Neural-network predictions for known or invented materials (not calculations).

We ran ML-r2SCAN+rVV10 on perovskite GdGaO₃(110)/rhombohedral Sb₂Te₃(0001) (remark: this method failed a lab check) and found that its interfacial work of separation is 0.37 J m-2.
When cubic SnTe(110) on top of orthorhombic MgB₄(101), lattice match 2 is calculated with ML-r2SCAN+rVV10 with HSE06 band edges, the valence-band offset (film minus the substrate) is -0.19 eV.
When C₈H₁₂ZnN₂S₂ (space group R-3m, No. 166) is calculated with ML-r2SCAN+rVV10, the effective mass (holes) is 4.4 mₑ.
When Rb₂CuAs₂IBr₆ (space group P2₁, No. 4) is calculated with ML-HSE06 hybrid DFT, the estimated energy gap is 2.35 eV.